Estimates for ideal, clean interfaces

Compound; Theory; Remark; Result
Fm-3m Ca(110) on P6/mmm YGa2(11-20); ML-r2SCAN+rVV10; -; ideal work of separation (W_sep) 1.86 J/m²
P3̄m1 SrMg₂Bi₂ (0001) on a F4̄3m InP (110) substrate; ML-r2SCAN+rVV10; -; ideal work of separation (W_sep) 0.85 J/m²
Au (111)/rhenium diboride-type ReB₂ (112̄0) interface; ML-r2SCAN+rVV10; this method has passed no lab check, and failed one on pairs that react; separation work 3.14 J/m²
P6₃/mmc Tb (0001) on a R3̄m MoB₂ (101̄4) substrate; ML-r2SCAN+rVV10; -; ideal work of separation (W_sep) 3.86 J/m²
Fd3̄m Si (111) on a Cmcm BaPdS₂ (010) substrate; ML-r2SCAN+rVV10; -; ideal work of separation (W_sep) 1.3 J/m²
Pnma Ni₂Ge (100) on a Pbca ZnAs (001) substrate; ML-r2SCAN+rVV10; this method failed a lab check: work of separation; ideal work of separation (W_sep) 1.65 J/m²
I4/mmm ZrAl₃ (001) on a Fm3̄m Ag (111) substrate; ML-r2SCAN+rVV10; -; ideal work of separation (W_sep) 2.35 J/m²
Cu (111)/HfO₂ (001) (baddeleyite type) interface; ML-r2SCAN+rVV10; this method failed a lab check: a work of adhesion's change between two substrates; separation work 1.07 J/m²
Fe (110)/B-ended aluminium diboride-type TaB₂ (0001) interface; ML-r2SCAN+rVV10; this method has passed no lab check, and failed one on pairs that react; separation work 4.37 J/m²
Fm3̄m VH₂ (111) on a R3̄m Ba₃Nb₂O₈ (0001) substrate; ML-r2SCAN+rVV10; this method failed a lab check: work of separation; ideal work of separation (W_sep) 0.38 J/m²
Pnma Ca3SiO(100) on F-43m BP(110); ML-r2SCAN+rVV10; -; ideal work of separation (W_sep) 1.35 J/m²
Fm3̄m Cu (110) on a Fd3̄m LaNi₂ (100) substrate; ML-r2SCAN+rVV10; -; ideal work of separation (W_sep) 3.12 J/m²